Surrogate-model predictions

monoclinic Ga$_{2}$O$_{3}$, O$_{\mathrm{i}}$-Be$_{\mathrm{i}}$ pair | ML-hybrid DFT (HSE06) (remark: shallow levels aren't counted) | (0/2+) charge transition level below the CBM: 2.12 eV
monoclinic HfO2 [P21/c], N on O's site next to interstitial Ni | estimated hybrid DFT (HSE06) (remark: shallow levels aren't counted) | donor ionization energy (0/1+): 2.83 eV
molybdenite (MoS$_{2}$) [P6$_{3}$/mmc, #194], Fe$_{\mathrm{i}}$-Re$_{\mathrm{Mo}}$ pair | estimated hybrid DFT (HSE06) (remark: shallow levels aren't counted) | (1+/2+) charge transition level below the CBM: 1.11 eV
α-quartz O$_{2}$Si, Mg$_{\mathrm{Si}}$-As$_{\mathrm{O}}$ pair | ML-hybrid DFT (HSE06) (remark: shallow levels aren't counted) | (1+/2+) charge transition level below the CBM: 6.16 eV